Estimated by a model fitted to DFT

According to ML-HSE06, the Se_Te-V_Te pair in cubic ZnTe has a binding energy when E_F lies at mid-gap of 0.23 eV.
According to ML-HSE06, a single As atom replacing Si and the Fe interstitial on neighbouring sites in SiGe, ordered as zinc blende (the real alloy is random) has a fixed-charge binding energy (q = +2) of -0.34 eV.
According to ML-estimated HSE06, lutetium on the hafnium site next to a V_Hf vacancy in polar orthorhombic HfO2 has a binding energy evaluated at mid-gap of -0.48 eV.
At the ML-HSE06 level, a potassium atom occupying a hafnium site next to manganese substituting for zirconium in HfZrO4 (Pc) (an ordered alloy) shows a binding energy (positive if they attract) (K_Hf(-3) + Mn_Zr(-2) → K_Hf–Mn_Zr(-5)) of -0.65 eV.
According to surrogate HSE06, the nearest-neighbour pair of one O atom in an interstitial position and one Y atom in place of a host Ga atom in β-Ga2O3 (C2/m) has a binding energy (positive if they attract) (Y_Ga(0) + O_i(0) → Y_Ga–O_i(0)) of 0.42 eV.
At the surrogate HSE06 level, the Y-on-Si substitution directly beside P occupying one Si site in 4H-SiC (P63mc) shows a binding energy (positive if they attract) (between neutral defects) of 3.01 eV.
At the ML-HSE06 level, the nearest-neighbour configuration of the Sc-on-Al substitution and a single Cr interstitial in wurtzite AlN shows a binding energy (positive if they attract) (between neutral defects) of 0.58 eV.
At the ML-HSE06 level, substitutional zinc on the gallium sublattice beside manganese at a gallium site in zinc-blende GaAs (F-43m) shows a binding energy evaluated at the conduction band's bottom of -0.26 eV.
According to estimated HSE06, a Be_i interstitial beside a V_O vacancy in monoclinic ZrO2 has a binding energy for E_F pinned at the host's own trapped hole's level of -0.53 eV.
According to ML-predicted HSE06, the N interstitial in the first coordination shell of the Ca_Al substitutional defect in sapphire (Al2O3) has a binding energy (positive if they attract) (Ca_Al(0) + N_i(+2) → Ca_Al–N_i(+2)) of 1.29 eV.
According to surrogate HSE06, a complex of molybdenum replacing a gallium atom and rhenium at a gallium site in cubic GaP has a complex binding energy, Mo_Ga(0) + Re_Ga(0) → Mo_Ga–Re_Ga(0) of 0.39 eV.
According to ML-estimated HSE06, Ag on B's site next to Se on N's site in hexagonal BN has a binding energy in the neutral charge state of 5.65 eV.